Neither calculated nor measured, every value below is a machine-learned model's estimate of what the named method would find. Some random noise has been added.

At the surrogate r2SCAN level, the segregation energy (dopant energy at the best interface site minus that inside the semiconductor) for Te occupying one Ge site located at the Ge(111)/Mo3Si boundary (remark: an idealized interface) is about -2.1 eV.
Method: surrogate HSE06; property: binding energy of the added interstitial; structure: silicon containing an interstitial S atom attached to a cluster of one Al substituted next to a vacancy (remark: all defects neutral); value: 5.1 eV.
When Co at an interstitial site adjacent to the Pd interstitial in bulk 2H-MoS2 is treated with surrogate HSE06, the neutral complex binding energy is 0.71 eV.
The binding energy (drop in energy from two distant neutral defects to one neutral pair) for Ru occupying one Si site with La substituting for Si as its nearest neighbour in SiGe, ordered as zinc blende (the real alloy is random), according to surrogate HSE06, is 1.4 eV.
When Pt(111) in contact with Ga-ended 211 MAX-type Ti2GaC(0001) across an interface containing 1.2e15 atoms/cm² of F (remark: this method has passed no lab check, and failed one on pairs that react) is treated with surrogate r2SCAN+rVV10, the work of separation (relaxed separated slabs minus the joined interface, per unit area, with the impurity on its preferred side) is 2.32 J/m².
For a system consisting of TiN(001) in contact with anti-CdI2-type Ta2C(01-11) across an interface containing S at an areal density of 2.9 nm^-2 (remark: not checked against measurements), the surrogate r2SCAN relaxed separation work is about 0.2 J/m2.
Applied to Ag(111) deposited over 10.4 atoms of Cl per square nanometre on TeO2(101) (paratellurite structure) (remark: this method failed a lab check: a work of adhesion's change between two substrates), surrogate r2SCAN+rVV10 gives the work of separation (relaxed separated slabs minus the joined interface, per unit area, with the impurity on its preferred side) as 0.36 J/m².
According to surrogate r2SCAN, the interface segregation energy for substitutional Mg on the Si site at the boundary between Si(110) and a film of Hf2Au (remark: an idealized interface) equals -2.42 eV.
With exchange and correlation described by surrogate r2SCAN, the relaxed separation work (lower of the values for leaving the impurity on the film or on the substrate) for the La(001)/Hf-ended orthorhombic perovskite-type SrHfO3(101) interface with an amount of F equivalent to 0.56 ML (remark: not checked against measurements) is about 1.44 J/m2.
According to surrogate r2SCAN, the best-site segregation energy for S substituting for Si at the interface between amorphous In0.8Nb0.2O1.7 and Si(001) (remark: an idealized interface; a learned potential made the glass) equals about -0.73 eV.
With the surrogate r2SCAN functional, the relaxed separation work (lower of the values for leaving the impurity on the film or on the substrate) for Cu(001) on Sr-ended cubic perovskite-type SrMoO3(001) with a sheet density of 8.9e14 Cl atoms per cm² where the two meet (remark: not checked against measurements) works out to 0.5 J/m2.
